Machine-learning estimates, not calculations

- monoclinic TaSe3 (001)/monoclinic YTaO4 (001): surrogate r2SCAN+rVV10 (remark: this method failed a lab check: work of separation) ideal work of separation 0.34 J/m2
- rhombohedral MgAl2Se4 (0001)/rhombohedral TlSbTe2 (0001): surrogate r2SCAN+rVV10 ideal work of separation 0.18 J/m2
- cubic SrPd2 (100)/cubic MgAl2O4 (100): surrogate r2SCAN+rVV10 (remark: this method failed a lab check: work of separation) ideal work of separation 2.12 J/m2
- Fm-3m Li2Te(111) on Pm-3m SrTiO3(110): surrogate r2SCAN+rVV10 ideal work of separation 0.65 J/m2
- monoclinic NbSb2 (20-1)/tetragonal HfO2 (001): surrogate r2SCAN+rVV10 (remark: this method failed a lab check: work of separation) ideal work of separation 0.83 J/m2
- tetragonal Ti2N (110)/tetragonal TiAl (110): surrogate r2SCAN+rVV10 ideal work of separation 3.2 J/m2
- hexagonal TaS2 (0001)/hcp Er (0001): surrogate r2SCAN+rVV10 ideal work of separation 3.25 J/m2
- Fm-3m Al(110) on R-3m GeSb2Te4(0001): surrogate r2SCAN+rVV10 (remark: this method failed a lab check: work of separation) ideal work of separation 0.56 J/m2
- C2/m Hf2Te(100) on Fm-3m Ir(111): surrogate r2SCAN+rVV10 ideal work of separation 3.56 J/m2
- cubic Li3Sb (111)/TiSi2-type RuAl2 (001): surrogate r2SCAN+rVV10 ideal work of separation 1.15 J/m2
- cubic CsPbCl3 (110)/cubic Si (110): surrogate r2SCAN+rVV10 ideal work of separation 0.72 J/m2
- tetragonal TiAlN2 (001) [rock salt (100)]/cubic MgSe2 (100): surrogate r2SCAN+rVV10 (remark: this method failed a lab check: work of separation) ideal work of separation 1.45 J/m2